Calculated results with some random noise added

crystal & space group & case & theory & remark & result \\
\hline
wurtzite GaN & P63mc & nearest-neighbour pair of the Li-on-Ga substitution and the Mg-on-Ga substitution & approximate HSE06 & - & energy gain upon Li_Ga(0) + Mg_Ga(-1) → Li_Ga–Mg_Ga(-1) -0.15 eV \\
polar orthorhombic HfO2 & Pca21 & La on Hf's site next to Mg on Hf's site & approximate HSE06 & the host may rearrange around La_Hf–Mg_Hf(+2); the host may rearrange around La_Hf–Mg_Hf(+1) & transition level for +2/+1 relative to the VBM 0.53 eV \\